Throughout this document, values are a machine-learned model's estimates of what the named functional would produce, not calculations or measurements. Some random noise has been added.

[ML-HSE06] The complex binding energy (sum of the two neutral formation energies minus that of the neutral pair) for a single Ni atom replacing Ge next to Ca on the Ge sublattice in germanium is about 1.84 eV.
If you need the total binding energy (neutral cluster relative to all its separate neutral parts, positive if bound) for the vacancy-centred Ge2P2V cluster in silicon, ML-HSE06 gives 4.3 eV.
In the case of the first-neighbour pair formed by the Ta interstitial and the W_i defect in Hf0.5Zr0.5O2 in hafnia's polar orthorhombic form, with Hf and Zr in alternate (001) planes, the binding energy (separated minus paired, all defects neutral) from ML-HSE06 is about 0.8 eV.
Within ML-HSE06, the defect-defect binding energy for the nearest-neighbour configuration of Li at an interstitial site and Sb substituting for Cd in CdTe (remark: all defects neutral) comes to 0.5 eV.
For the neutral binding energy (referenced to the two isolated neutral defects, positive if pairing is favoured) for the first-neighbour pair formed by the Li_i defect and substitutional As on the In site in bixbyite In2O3, the ML-HSE06 value is 0.82 eV.
For a system consisting of a film of Cu(111) on TiSi-ended Ti5Si3(0001) (Mn5Si3 structure) with a sheet density of 8.4e14 C atoms per cm² at the interface (remark: this method has passed no lab check, and failed one on pairs that react), the ML-r2SCAN+rVV10 work of separation (relaxed, with the impurity staying on whichever surface gives the lower energy) is about 2.38 J/m2.
Question: For O substituting for S immediately neighbouring Si at a site normally held by S in monolayer WS2, what is the pair binding strength (energy by which the neutral pair lies below its separate neutral constituents) in ML-HSE06? Answer: -0.2 eV.
Evaluating the interfacial work of separation for TiN(110) (rock salt structure) coated with Cr(110), with 1.1e15 atoms/cm² of Zr at the boundary (remark: not checked against measurements) with ML-r2SCAN gives about 3.6 J/m2.
For an interstitial N atom paired with Fe at an interstitial site at nearest-neighbour distance in SiGe (F-43m) (remark: all defects neutral), ML-HSE06 gives the pair binding energy as 1.65 eV.
Note that the ML-r2SCAN best-site segregation energy (interface minus semiconductor interior) for interstitial Hf at the Si(001) face beneath a layer of Yb (remark: an idealized interface) is -0.9 eV.
The predicted association energy (energy released on pairing, with all species neutral) for the first-neighbour pair formed by substitutional Pd on the N site and a single Sb atom replacing Si in orthorhombic Si2N2O, using ML-HSE06, is 5.1 eV.
The ML-r2SCAN data give the interfacial segregation energy for one Zr atom in an interstitial position at the junction of Zr3In and Si(001) (remark: an idealized interface) as -2.9 eV.
The interfacial segregation energy (energy at the preferred interface site, taking the semiconductor interior as zero) obtained with ML-r2SCAN for a single Zr interstitial at the Ge(110) face beneath a layer of Fe (remark: an idealized interface) is -3.0 eV.
ML-HSE06 puts the neutral-pair binding energy (positive when the pair is more stable than its separate neutral parts) for Co substituting for Hf immediately neighbouring Ag at a site normally held by Hf in monoclinic HfO2 at about 0.0 eV.
For reference, the ML-r2SCAN segregation energy (minimum dopant energy over interface sites minus its energy within the semiconductor) for one W atom in an interstitial position at the interface that SiGe3(001) forms with amorphous Al0.7Ca0.3O1.35 (remark: an idealized interface; a learned potential made the glass) is -0.9 eV.
